Values estimated by a neural network for possibly hypothetical materials

ML-r2SCAN+rVV10 predicts that CrSnTe4 (C2/m) has a Poisson ratio of 0.344.
ML-DFT (r2SCAN) gives Ba4SrGe5Zn (I4mm) a Poisson ratio of 0.237.
ML-DFT (r2SCAN) gives CaP2O6 (P-1) a Poisson ratio of 0.249.
ML-DFT (r2SCAN) predicts that SnGe2Sb2S4 (I4) has a Poisson ratio of 0.253.
ML-DFT (r2SCAN) predicts that Y5Mg7NiIr4Rh (Cm) has a Poisson ratio of 0.333.
ML-DFT (r2SCAN) gives KSbF6 (R-3) a Poisson ratio of 0.247.
ML-DFT (r2SCAN) predicts that Ce7Rh3 (P63mc) has a Poisson ratio of 0.331.
ML-r2SCAN+rVV10 gives MgO3 (Pbcn) a Poisson ratio of 0.289.
ML-r2SCAN+rVV10 predicts that C14H11N2O11Nd (P-1) has a Poisson ratio of 0.303.
ML-DFT (r2SCAN) gives YCu2Ga2 (I4/mmm) a Poisson ratio of 0.325.
ML-DFT (r2SCAN) gives Bi4MgO9 (P2/c) a Poisson ratio of 0.312.
ML-DFT (r2SCAN) predicts that Y4Sc3NiSb6 (F-43m) has a Poisson ratio of 0.260.
ML-DFT (r2SCAN) predicts that Tm2(CN2)3 (P4/m) has a Poisson ratio of 0.319.
ML-DFT (r2SCAN) gives Sr2MgNbO6 (P21/c) a Poisson ratio of 0.296.
ML-DFT (r2SCAN) gives Ru2Rh2Pd (P-3m1) a Poisson ratio of 0.291.
ML-DFT (r2SCAN) predicts that Mn3Ir2Sb3 (Imm2) has a Poisson ratio of 0.333.